Rough figures, taken from calculations and perturbed at random

wurtzite AlN (space group P63mc), Ge on Al's site next to Li on Al's site; approximate HSE; charge-state transition level (0/-) referenced to the VBM: 1.19 eV
ordered Hf<sub>0.5</sub>Zr<sub>0.5</sub>O<sub>2</sub> (space group Pc), pair made of a missing Zr atom and Si replacing Hf, long-range-ordered alloy; approximate HSE (remark: Si_Hf–v_Zr(0) can rearrange into a lower defect; the host may rearrange around Si_Hf–v_Zr(0); Si_Hf–v_Zr can rearrange into a lower defect; v_Zr(0) can rearrange into a lower defect; the host may rearrange around v_Zr(0); v_Zr can rearrange into a lower defect); complex binding energy (neutral defects, energy released on pairing): 0.33 eV
wurtzite GaN (space group P6<sub>3</sub>mc), pair made of a missing Ga atom and Mn replacing Ga; approximate HSE; charge-state transition level (2+/+) under the CBM: 2.64 eV
β-Si<sub>3</sub>N<sub>4</sub>, pair made of Mg replacing Si and Mg replacing Si; approximate HSE; complex binding energy (E<sub>F</sub> at midgap, energy released on pairing): -2.15 eV
alpha-Al2O3 (space group R-3c), Ca on Al's site next to a vacancy of O; approximate HSE; complex binding energy (Ca<sub>Al</sub><sup>-</sup> + V<sub>O</sub><sup>+</sup> -> (Ca<sub>Al</sub>-V<sub>O</sub>)<sup>0</sup>, energy released on pairing): 1.91 eV
monoclinic ZrO2 (space group P21/c), Ge on Zr's site next to Y on Zr's site; approximate HSE; complex binding energy (Ge<sub>Zr</sub><sup>+</sup> + Y<sub>Zr</sub><sup>-</sup> -> (Ge<sub>Zr</sub>-Y<sub>Zr</sub>)<sup>0</sup>, energy released on pairing): 0.79 eV
monoclinic HfO2 (space group P21/c), La on Hf's site next to Ta on Hf's site; approximate HSE; complex binding energy (La<sub>Hf</sub><sup>0</sup> + Ta<sub>Hf</sub><sup>+</sup> -> (La<sub>Hf</sub>-Ta<sub>Hf</sub>)<sup>+</sup>, energy released on pairing): 0.35 eV
c-In<sub>2</sub>O<sub>3</sub>, Mo replacing In; approximate HSE; charge-state transition level (2+/+) referenced to the VBM: 2.2 eV
zinc-blende BN, diffusion of the F<sub>N</sub>-V<sub>N</sub> complex, +3 charge state; approximate HSE (remark: The guest and the vacancy have formal charges of one sign, so they may repel, and be kept together only by the definition); migration barrier in all three dimensions: 5.86 eV
α-quartz SiO<sub>2</sub> (space group P3<sub>2</sub>21), pair made of a missing Si atom and Sn replacing Si; approximate HSE (remark: Sn_Si–v_Si(0) may not be converged; Sn_Si–v_Si can rearrange into a lower defect); complex binding energy (neutral defects, energy released on pairing): 1.68 eV
ZB InP, pair made of a missing In atom and antisite P on the In sublattice; approximate HSE (remark: P_In–v_In(+1) can rearrange into a lower defect; P_In–v_In can rearrange into a lower defect); charge-state transition level (+/0) referenced to the VBM: 0.15 eV
4H-SiC (space group P63mc), B on Si's site next to a vacancy of Si; approximate HSE (remark: B_Si–v_Si(0) can rearrange into a lower defect; B_Si–v_Si can rearrange into a lower defect; v_Si can rearrange into a lower defect); complex binding energy (neutral defects, energy released on pairing): 1.11 eV
B1 MgO, pair made of a missing O atom and N replacing O; approximate HSE; charge-state transition level (+/0) referenced to the VBM: 3.19 eV
MoS2 (space group P63/mmc), Sn migration by the interstitial mechanism, bulk 2H, charge +2; approximate HSE (remark: r2SCAN's barrier changed by -0.30 eV from the smaller supercell to the larger, so it may not be converged in the cell's size); migration barrier in the (0 0 1) plane: 1.08 eV
zircon-type HfSiO<sub>4</sub>, Co diffusing interstitially, +1 charge state, unpaired electrons: 2; approximate r²SCAN (remark: By the program's test, r2SCAN's top is a crossing of two electronic states, and not a smooth saddle); migration barrier height along [0 0 1]: 0.17 eV
zinc-blende Si<sub>0.5</sub>Ge<sub>0.5</sub>, pair made of Sn replacing Ge and Sb replacing Si, long-range-ordered alloy; approximate HSE (remark: Sn_Ge(0) can rearrange into a lower defect); complex binding energy (E<sub>F</sub> at the CBM, energy released on pairing): -0.02 eV
sphalerite-type CdTe, pair made of a missing Cd atom and As replacing Te; approximate HSE (remark: the host may rearrange around As_Te–v_Cd(0); As_Te–v_Cd can rearrange into a lower defect); complex binding energy (neutral defects, energy released on pairing): 0.79 eV
α-SnO (space group P4/nmm), In on Sn's site next to a vacancy of Sn; approximate HSE; complex binding energy (In<sub>Sn</sub><sup>-</sup> + V<sub>Sn</sub><sup>2-</sup> + 2 h⁺ -> (In<sub>Sn</sub>-V<sub>Sn</sub>)<sup>-</sup>, energy released on pairing): 0.31 eV
fcc Au, diffusion of the Mg<sub>Au</sub>-V<sub>Au</sub> complex; approximate r²SCAN; migration barrier in all three dimensions: 0.39 eV
ordered zinc-blende In<sub>0.5</sub>Ga<sub>0.5</sub>As, Si diffusing interstitially, +2 charge state; approximate HSE; migration barrier in the (0 0 1) plane: 0.96 eV
rutile GeO<sub>2</sub>, Ni diffusing interstitially, +2 charge state, unpaired electrons: 2; approximate HSE (remark: By the program's test, r2SCAN's top is a crossing of two electronic states, and not a smooth saddle); migration barrier height along [0 0 1]: 0.87 eV
bixbyite Y<sub>2</sub>O<sub>3</sub>, diffusion of the Fe<sub>Y</sub>-V<sub>Y</sub> complex, -3 charge state, unpaired electrons: 5; approximate r²SCAN; migration barrier in all three dimensions: 1.86 eV
beta-Ga2O3 (space group C2/m), Cl on O's site next to N on O's site; approximate HSE; complex binding energy (Cl<sub>O</sub><sup>+</sup> + N<sub>O</sub><sup>0</sup> -> (Cl<sub>O</sub>-N<sub>O</sub>)<sup>+</sup>, energy released on pairing): 0.09 eV
rhombohedral AlLaO<sub>3</sub>, Pd diffusing interstitially, neutral; approximate r²SCAN; migration barrier in all three dimensions: 0.86 eV